Machine-learning estimates, not calculations

[ML-r²SCAN+rVV10] antiperovskite Ti3AlN(111) deposited on α-GaGeTe(0001) (remark: this method failed a lab check: work of separation): work of separation = 1 J/m^2
[ML-r²SCAN+rVV10] Im-3m Na(100) on C2/m Ni3Sn4(100): work of separation = 1.4 J/m^2
[ML-r²SCAN+rVV10] fcc Cu(100) deposited on fcc Pb(111): work of separation = 2 J/m^2
[ML-r²SCAN+rVV10] tetragonal LuVO4(100) deposited on rhombohedral TlBiS2(0001): work of separation = 0.3 J/m^2
[ML-r²SCAN+rVV10] Fd-3m TiW(111) [bcc (111)] on P63/mmc Co(10-10): work of separation = 4.8 J/m^2
[ML-r²SCAN+rVV10] Fd-3m LaRh2(110) on Fd-3m ZrMo2(110): work of separation = 4.9 J/m^2
[ML-r²SCAN+rVV10] cubic Cu3VS4(100) deposited on rhombohedral KPrO2(10-14): work of separation = 1.1 J/m^2
[ML-r²SCAN+rVV10] L12 ThRh3(100) deposited on cubic LaP(100) (remark: this method failed a lab check: work of separation): work of separation = 4 J/m^2
[ML-r²SCAN+rVV10] V(110)/B-type pentoxide-type Nb2O5(110) stack (remark: this method failed a lab check: a work of adhesion's change between two substrates): work of separation = 3.1 J/m^2
[ML-r²SCAN+rVV10] fcc Cu(100) deposited on rhombohedral YOF(0001) (remark: this method failed a lab check: work of separation): work of separation = 0.5 J/m^2
[ML-r²SCAN+rVV10] rhombohedral Ni3C(01-12) deposited on delafossite PtCoO2(01-12): work of separation = 2.7 J/m^2
[ML-r²SCAN+rVV10] I4/mcm W5Si3(110) on P63/mmc PdTe(10-10): work of separation = 2.6 J/m^2
[ML-r²SCAN+rVV10] hexagonal LaCu2(0001) deposited on rhombohedral PdCoO2(01-15): work of separation = 3.8 J/m^2
[ML-r²SCAN+rVV10] I4/mmm TiH2(101) on Pm-3m ScPd3(100): work of separation = 3 J/m^2
[ML-r²SCAN+rVV10] α-MoB(001) deposited on cubic Rb2Se(110) (remark: this method failed a lab check: work of separation): work of separation = 0.8 J/m^2
[ML-r²SCAN+rVV10] rock-salt HgPo(100) deposited on hexagonal Mo2GaC(0001): work of separation = 3.1 J/m^2
[ML-r²SCAN+rVV10] cubic LaRu2(100) deposited on zinc-blende AlSb(100) (remark: this method failed a lab check: work of separation): work of separation = 2.6 J/m^2
[ML-r²SCAN+rVV10] orthorhombic PtGe2(110) deposited on tetragonal Ta2Si(112): work of separation = 3.4 J/m^2
[ML-r²SCAN+rVV10] cubic Cu3TaSe4(100) deposited on tetragonal CaHCl(001): work of separation = 0.5 J/m^2
[ML-r²SCAN+rVV10] hexagonal Co(0001) deposited on cubic La2Hf2O7(110) (remark: this method failed a lab check: work of separation): work of separation = 0.8 J/m^2
[ML-r²SCAN+rVV10] β-Ta2N(10-10) deposited on orthorhombic IrGe(001): work of separation = 3.8 J/m^2
[ML-r²SCAN+rVV10] Pnma Cr3C2(001) on Pbcn CaNb2O6(100) (remark: this method failed a lab check: work of separation): work of separation = 0.9 J/m^2
[ML-r²SCAN+rVV10] Pm-3m RbGeI3(100) on R-3c Ga2O3(01-12): work of separation = 0.4 J/m^2
[ML-r²SCAN+rVV10] tetragonal CuGaSe2(101) deposited on orthorhombic BeSiN2(010): work of separation = 1.1 J/m^2
[ML-r²SCAN+rVV10] fcc Al(110) deposited on antifluorite Ir2P(111): work of separation = 3.6 J/m^2
[ML-r²SCAN+rVV10] Pnma SrRuO3(010) on P4/nmm LiOH(001) (remark: this method failed a lab check: work of separation): work of separation = 0.8 J/m^2
[ML-r²SCAN+rVV10] α-Ti3SiC2(0001) deposited on tetragonal MoO2(101): work of separation = 4.2 J/m^2
[ML-r²SCAN+rVV10] tetragonal Ir3Si(001) deposited on hexagonal Ho(10-10): work of separation = 4.8 J/m^2
[ML-r²SCAN+rVV10] bcc Li(110) deposited on tetragonal K2HgO2(110) (remark: this method failed a lab check: work of separation): work of separation = 2.2 J/m^2
[ML-r²SCAN+rVV10] tetragonal Y2BiO2(101) deposited on trigonal TiSe2(0001): work of separation = 1 J/m^2
[ML-r²SCAN+rVV10] TiN(001)/γ-LiAlO2-type LiAlO2(100) stack (remark: this method failed a lab check: a work of adhesion's change between two substrates): work of separation = 0.8 J/m^2
[ML-r²SCAN+rVV10] Mo(110)/FeB-type TiSi(210) stack (remark: this method has passed no lab check, and failed one on pairs that react): work of separation = 4.1 J/m^2